Machine-learning estimates, not calculations

rock-salt MgO, nearest-neighbor pair of an extra, interstitial potassium atom and germanium on the magnesium site by surrogate HSE06 => binding energy of the complex formed via Ge_Mg(-2) + K_i(+1) → Ge_Mg–K_i(-1) 1.39 eV
HfZrO4 in Pc, Ga on Hf's site next to interstitial Cu, an ordered alloy by ML-predicted HSE06 => binding energy of the -3 complex 0.58 eV
alpha-quartz SiO2, N substituting for O next to a Cr atom at an interstitial site by ML-estimated HSE06 => charge-neutral pair binding energy 3.18 eV
m-ZrO2, F in place of one O atom next to Sn in place of one Zr atom by ML-predicted HSE06 => E_B (neutral) 1.07 eV
wurtzite GaN in P63mc, silver substituting for gallium paired with aluminum substituting for gallium by ML-predicted HSE06 => binding energy (attraction positive) for Ag_Ga(-2) + Al_Ga(0) → Ag_Ga–Al_Ga(-2) 0.06 eV
diamond cubic Si, tantalum replacing a silicon atom paired with a vacancy on the silicon site by estimated HSE06 => binding energy (positive if they attract) (Ta_Si(+1) + v_Si(-1) → Ta_Si–v_Si(0)) 2 eV
Cu2O in Pn-3m, single Y atom replacing Cu paired with the Si_Cu substitutional defect at nearest-neighbour distance by estimated HSE06 => complex binding energy with E_F at the valence band's top -1.87 eV
zinc-blende GaAs in F-43m, C on As's site next to interstitial K by ML-predicted HSE06 => binding energy of the 0 complex 0.31 eV
c-BN, La_B-S_N pair by ML-predicted HSE06 => energy lowering upon pairing, La_B(0) + S_N(+1) + 2 e⁻ → La_B–S_N(-1) 0.2 eV
bixbyite Y2O3, F_O substitution next to Mn on the Y site by ML-estimated HSE06 => binding energy associated with F_O(0) + Mn_Y(-1) → F_O–Mn_Y(-1) 0.76 eV
rutile SnO2, single Cd atom replacing Sn next to H at an interstitial site by surrogate HSE06 => binding energy (positive if they attract) (Fermi level at mid-gap) 1.33 eV
zinc-blende SiGe in F-43m, Mg-on-Si substitution and a single C atom replacing Si side by side, an ordered alloy by ML-estimated HSE06 => energy lowering upon pairing, C_Si(0) + Mg_Si(0) → C_Si–Mg_Si(0) 0.35 eV
rutile TiO2 in P42/mnm, Co_i-H_i pair by estimated HSE06 => binding energy associated with Co_i(0) + H_i(0) → Co_i–H_i(0) 0.15 eV
4H-SiC in P63mc, complex of manganese at a carbon site and silicon in place of one carbon atom by ML-predicted HSE06 => binding energy (positive if they attract) (between neutral defects) 0.26 eV
polar orthorhombic HfO2, Lu on Hf's site next to Zr on Hf's site by surrogate HSE06 => binding energy of the complex formed via Lu_Hf(+1) + Zr_Hf(0) → Lu_Hf–Zr_Hf(+1) 0.01 eV
theta-Al2O3, F-on-O substitution in the first coordination shell of the Re-on-Al substitution by surrogate HSE06 => binding energy (positive if they attract) (F_O(-1) + Re_Al(-1) → F_O–Re_Al(-2)) 1.17 eV
wurtzite AlN, extra Cl atom between lattice sites immediately neighbouring Mg on the Al sublattice by estimated HSE06 => binding energy (positive if they attract) (Mg_Al(0) + Cl_i(+1) → Mg_Al–Cl_i(+1)) 0.78 eV
zinc-blende BAs, As at a site normally held by B immediately neighbouring the Li interstitial by estimated HSE06 => binding energy of the pair in charge state +2 -0.33 eV
quartz-type GeO2, Sc_Ge-Sr_Ge pair by ML-estimated HSE06 => binding energy of the complex formed via Sc_Ge(-1) + Sr_Ge(-2) → Sc_Ge–Sr_Ge(-3) -1.16 eV
cubic Sc2O3 in Ia-3, Mn substituting for Sc beside a Be_Sc substitution by ML-HSE06 => neutral complex dissociation energy 1.36 eV
sphalerite (ZnS), vacancy left by a missing S atom adjacent to C occupying one S site by ML-estimated HSE06 => binding energy (positive if they attract) (C_S(-2) + v_S(+2) → C_S–v_S(0)) 1.96 eV
fluorite CaF2, single W atom replacing Ca directly beside Na at an interstitial site by estimated HSE06 => fixed-charge binding energy for W_Ca(-1) + Na_i(+1) → W_Ca–Na_i(0) 0.98 eV
InGaZnO4 in P2/m, nearest-neighbor pair of a V_Ga vacancy and niobium in place of one zinc atom, an ordered alloy by ML-HSE06 => reaction energy gain for Nb_Zn(+3) + v_Ga(-1) → Nb_Zn–v_Ga(+2) 1.99 eV
alpha-SnO, Ti substituting for Sn immediately neighbouring Sb on the Sn sublattice by estimated HSE06 => binding energy of the neutral pair 0.01 eV
β-Ga2O3, nearest-neighbour pair of substitutional Cl on the O site and Na at a site normally held by Ga by surrogate HSE06 => neutral complex dissociation energy 4.06 eV
zinc-blende AlAs, nearest-neighbour configuration of the V_Al defect and the N_i defect by surrogate HSE06 => E_B (neutral) 1.73 eV
hafnon, HfSiO4, one Ga atom in place of a host Si atom and Ga occupying one Si site on neighbouring sites by ML-predicted HSE06 => defect-pair binding energy for Ga_Si(-1) + Ga_Si(-1) → Ga_Si–Ga_Si(-2) -0.36 eV
rhombohedral LaAlO3 in R-3c, single N interstitial with the Mn-on-Al substitution as its nearest neighbour by ML-estimated HSE06 => binding energy with the Fermi level at mid-gap 0.87 eV
wurtzite ZnO, nearest-neighbour configuration of the P-on-O substitution and the V_Zn defect by estimated HSE06 => binding energy at E_F = the conduction band's bottom 0.19 eV
diamond, complex of an extra, interstitial Cr atom and a Cr interstitial by ML-HSE06 => binding energy (attraction positive) for Cr_i(0) + Cr_i(0) → Cr_i–Cr_i(0) 3.58 eV
2H-MoS2 in P63/mmc, N at an interstitial site adjacent to F on the S sublattice by ML-HSE06 => binding energy (positive if they attract) (between neutral defects) 1.32 eV